Estimates, from a fitted model

Columns: ML-estimated band gap [eV]; ML-estimated incompressibility [gigapascals]
GdNi0.9Co0.1B5O10, 4.68 186
Er0.52Lu0.48VO4, 3.65 140
Ti(TeO4)2, 3.11 99
Cs2WO0.7Cl5.3, 1.21 14.0
MoS0.44Se1.56 (P63/mmc), 1.65 48.7
CsHgAs3O9, 3.38 53
CsGaZnS3, 3.74 28.2
ZnIn0.5Al0.5GaTeSe3, 2.25 42.0
LaBr0.2Cl2.8, 6.56 37.5
K2FeV2O7, 1.82 43.1
BaHo2S4 (Pnma, No. 62), 2.88 66
CaBa2N2 (P-3m1, No. 164), 1.47 46.5
TiCu2O4 (Fd-3m), 2.08 129
SrBiO2F, 3.44 57
Cs3Cu4.85Cd0.15O4, 2.38 29.8
CsICl4, 2.45 9.1
Cs4ZrSiBr9Cl3, 3.37 11.4
LiWPO6, 3.92 75
KV3(TeO6)2, 2.56 49.1
K0.08Li1.92FeS2O8, 3.46 51
LiGe3P3, 1.91 42.4
K4.8Na3.2SnSb4, 0.73 18.5
CsAlSTe, 3.24 17.2
CaFe0.97Cu0.03Si2O6, 3.21 118